These calculated values have been blurred a little, so none is exact

When the O vacancy as a nearest neighbour of a single O vacancy in B1 MgO is calculated with approximate HSE06, the position of the +1/0 level above the VBM is 4.69 eV.

We ran approximate r2SCAN on the -3 state of substitutional Na on the Ca sublattice diffusing with a Ca vacancy in CaF2 in Fm-3m (fluorite-type) (remark: The guest and the vacancy have formal charges of one sign, so they may repel, and be kept together only by the definition) and found that its activation energy for migration (in all three dimensions) is 1.77 eV.

We ran approximate HSE06 on substitutional Ge on the Ga sublattice next to Sn replacing a Ga atom in wurtzite GaN in P63mc and found that its binding energy of the complex formed via Ge_Ga(+1) + Sn_Ga(+1) → Ge_Ga–Sn_Ga(+2) is -0.62 eV.

We ran approximate HSE06 on the Sc_Hf-Si_Hf complex in polar orthorhombic HfO2 and found that its binding energy (positive if they attract) (Fermi level at the conduction band's bottom) is -0.09 eV.

When Na_int, q = +1 in ZnO (wurtzite) is calculated with approximate r2SCAN, the migration barrier (within the (0 0 1) plane) is 0.44 eV.

When the 1NN complex of N occupying one O site with the Sr_La substitutional defect in rhombohedral LaAlO3 is calculated with approximate HSE06, the ε(+3/+2) − E_V is 0.54 eV.

When the nearest-neighbour configuration of the N_Se substitutional defect and interstitial H in zinc-blende ZnSe in F-43m is calculated with approximate HSE06, the binding energy (Fermi level at the conduction band's bottom) is 1.04 eV.

We ran approximate HSE06 on a complex of Al replacing a Si atom and Si at a Hf site in hafnon, HfSiO4 (remark: Al_Si–Si_Hf can rearrange into a lower defect) and found that its transition level above valence band (-2/-3) is 6 eV.

When a vacant nitrogen site next to a hydrogen interstitial in cubic BN is calculated with approximate HSE06 (remark: v_N–H_i(-1) can rearrange into a lower defect; v_N–H_i can rearrange into a lower defect; v_N can rearrange into a lower defect), the fixed-charge binding energy (q = -1) is 3.94 eV.

When H in interstitial configuration in the +1 charge state in SnO (tetragonal) is calculated with approximate r2SCAN, the migration energy (within the (0 0 1) plane) is 0.66 eV.

When the 1NN complex of substitutional Ag on the Cd site with the As_Te substitutional defect in zinc-blende CdTe is calculated with approximate HSE06, the thermodynamic charge transition level (-1/-2) from the valence band is 0.8 eV.

When Ge on Ga's site next to S on O's site in monoclinic Ga2O3 is calculated with approximate HSE06, the binding energy (positive if they attract) (Ge_Ga(+1) + S_O(0) → Ge_Ga–S_O(+1)) is -0.03 eV.

We ran approximate HSE06 on S on the O sublattice paired with a vacancy left by a missing O atom at nearest-neighbour distance in quartz (SiO2) in P3221 and found that its defect-pair binding energy for S_O(0) + v_O(0) → S_O–v_O(0) is 0.56 eV.

We ran approximate HSE06 on interstitial H beside S on the P site in zinc-blende GaP and found that its binding energy (attraction positive) for S_P(+1) + H_i(+1) → S_P–H_i(+2) is -0.56 eV.

We ran approximate HSE06 on the Ge_Al-V_Al pair carrying total charge -2 in Al2O3 (θ-phase) and found that its migration barrier (along [0 1 0]) is 3.4 eV.

When a Ca_Zr substitution paired with nitrogen substituting for oxygen in m-ZrO2 is calculated with approximate HSE06, the +2/+1 thermodynamic level (from VBM) is 1.83 eV.

When the nearest-neighbour configuration of Mg occupying one Si site and B on the C sublattice in 4H-SiC is calculated with approximate HSE06 (remark: B_C–Mg_Si can rearrange into a lower defect), the ε(-2/-3) referenced to the valence band edge is 3.44 eV.

We ran approximate HSE06 on a nearest-neighbor pair of a H_i interstitial and a C_N substitution in wurtzite AlN in P63mc and found that its +1/0 level, VBM-referenced is 0.5 eV.

We ran approximate r2SCAN on vacancy-mediated silicon diffusion in TiN in Fm-3m (rock-salt, on Ti's site, paired with a vacancy of Ti) (remark: The lowest form has the vacancy as far from the guest as the definition allows, so they may repel, and be kept together only by the definition) and found that its migration barrier (in all three dimensions) is 4.37 eV.

When the P_S-Re_Mo complex in 2H-MoS2 is calculated with approximate HSE06 (remark: the donor level of Re_Mo is probably too deep), the pair binding energy for a Fermi level at the conduction band's bottom is 0.37 eV.

We ran approximate HSE06 on a nearest-neighbor pair of Cl substituting for Te and Cl on the Te site in cubic ZnTe (remark: the host may rearrange around Cl_Te–Cl_Te(-2); the host may rearrange around Cl_Te(-1)) and found that its binding energy (Fermi level at the conduction band's bottom) is 0.27 eV.

We ran approximate r2SCAN on In substituting Ge and migrating via a Ge vacancy, q = -1 in Ge (diamond-cubic) (remark: At the lowest form or the saddle a carrier is only weakly bound, and spreads over much of the supercell) and found that its diffusion barrier (in all three dimensions) is 1.91 eV.

We ran approximate HSE06 on the Be_In-Be_In complex in zinc-blende InP (remark: the host may rearrange around Be_In–Be_In(0)) and found that its binding energy of the complex formed via Be_In(-1) + Be_In(-1) + 2 h⁺ → Be_In–Be_In(0) is 0.55 eV.

We ran approximate HSE06 on a single As atom replacing Ga directly beside In at a site normally held by Ga in zinc-blende GaAs and found that its distance of the +1/0 level below the conduction band is 0.89 eV.